# Neural-network predictions for real and hypothetical materials (not calculations)

Calculations on the (130) orthorhombic UAl₂In₃Co₁₂Pd₅ surface [Cmcm, no. 63] with ML-RPBE yield a DFT-RPBE adsorption energy E_ads of O of -1.0 eV.

With ML-hybrid DFT (HSE06), we obtain for a missing silicon atom in hexagonal SiP₂O₇ (silicon pyrophosphate) [P6₃/m, no. 176] (remark: further charges may be stable) a (0/+1) thermodynamic transition level above the valence band edge of 1.5 eV.

Calculations on the (10-11) surface of NaPuSe2 [R-3m] (from the bulk band edges) with ML-r2SCAN+rVV10 yield a valence band maximum below the vacuum level of 4.3 eV.

Calculations on a pair of Sc_In and In_Sc antisite defects in orthorhombic ordered In₀.₂₅Sc₀.₇₅N [Cmm2, no. 35] (charge: 0) with ML-DFT (r2SCAN) yield an antisite pair formation energy (nearby sites) of -0.2 eV.

With ML-DFT (r2SCAN), we obtain for orthorhombic TiRu₆Al₅ [Cmmm, no. 65] a predicted band gap Eg of 0.0 eV.

Calculations on the SiGe (46.875% Ge)/SiGe (18.75% Ge) heterojunction, coherently strained to (110)-oriented Ge₀.₉Sn₀.₁ with ML-HSE06+SOC (remark: this method failed a lab check) yield a barrier height for electrons going from Si₀.₅₃₁₂₅Ge₀.₄₆₈₇₅ to Si₀.₈₁₂₅Ge₀.₁₈₇₅ of -0.1 eV.

With ML-DFT (r2SCAN), we obtain for orthorhombic Sr₂NpN₃ [Cmc2₁, no. 36] (temperature: 300) a directionally averaged lattice thermal conductivity κl at 300 K for a monoisotopic composition (Peierls–Boltzmann equation, r2SCAN) of 7 W/mK.

Calculations on crystalline HfTi on amorphous HfO2 with ML-DFT (r2SCAN) (remark: a learned potential made the glass) yield a W_sep (unrelaxed) of 4.3 J/m².